Machine-learning estimates, not calculations

tetragonal ZrO2, migration of the Ca_{Zr}–V_{Zr} pair, charge state -6 by ML-predicted r2SCAN -> migration barrier 2.92 eV
fcc Au, migration of the In_{Au}–V_{Au} pair by ML-predicted r2SCAN -> migration barrier 0.89 eV
wurtzite GaN, tin hopping between interstitial positions, charge state 0 by ML-estimated HSE06 -> migration barrier 1.47 eV
3C-SiC, tin hopping between interstitial positions, charge state +1 by ML-r2SCAN -> migration barrier 3.32 eV
fluorite-type CoSi2, migration of the O_{Co}–V_{Co} pair by ML-estimated r2SCAN -> migration barrier 3.63 eV
rutile GeO2, vanadium hopping between interstitial positions, charge state +4 by ML-estimated HSE06 -> migration barrier 0.99 eV
polar orthorhombic HfO2, iron hopping between interstitial positions, charge state 0 by estimated r2SCAN -> migration barrier 1.52 eV
ordered crystalline ZnGaInO4, vanadium hopping between interstitial positions, charge state +2 by ML-estimated HSE06 -> migration barrier 1.13 eV
wurtzite BeO, copper hopping between interstitial positions, charge state -1 by ML-r2SCAN -> migration barrier 0.72 eV
diamond-cubic Si, migration of the F_{Si}–V_{Si} pair, charge state 0 by estimated r2SCAN -> migration barrier 2.58 eV
bulk 2H-WS2, lanthanum hopping between interstitial positions, charge state +1 by estimated HSE06 -> migration barrier 1.55 eV
NiSi [Pnma], Lu migration by the vacancy mechanism, orthorhombic, on Si's site, paired with a vacancy of Si by ML-predicted r2SCAN -> migration barrier 1.91 eV
Y3Al5O12 [Ia-3d], C migration by the interstitial mechanism, garnet, charge 0 by ML-r2SCAN -> migration barrier 1.36 eV
corundum Al2O3, zirconium hopping between interstitial positions, charge state 0 by ML-HSE06 -> migration barrier 2.3 eV
Ga2O3 [C2/m], Re migration by the interstitial mechanism, β-phase, charge +2 by ML-HSE06 -> migration barrier 1.13 eV
diamond-cubic Ge, migration of the Si_{Ge}–V_{Ge} pair, charge state 0 by ML-r2SCAN -> migration barrier 1.01 eV
wurtzite ZnO, carbon hopping between interstitial positions, charge state 0 by ML-HSE06 -> migration barrier 1.8 eV
bixbyite In2O3, migration of the Cu_{In}–V_{In} pair, charge state -5 by ML-estimated HSE06 -> migration barrier 1.81 eV
AlAs [F-43m], Mo migration by the interstitial mechanism, zinc-blende, charge +1 by ML-predicted HSE06 -> migration barrier 1.56 eV
Cu2O [Pn-3m], B migration by the interstitial mechanism, cuprite, charge -1 by surrogate r2SCAN -> migration barrier 1.21 eV
zircon-type HfSiO4, iron hopping between interstitial positions, charge state +4 by ML-r2SCAN -> migration barrier 0.83 eV
NiSi2 [Fm-3m], Sb migration by the vacancy mechanism, fluorite-type, on Si's site, paired with a vacancy of Si by ML-r2SCAN -> migration barrier 1.72 eV
zinc-blende ZnS, tin hopping between interstitial positions, charge state 0 by estimated HSE06 -> migration barrier 0.8 eV
wurtzite AlN, vanadium hopping between interstitial positions, charge state 0 by ML-HSE06 -> migration barrier 2 eV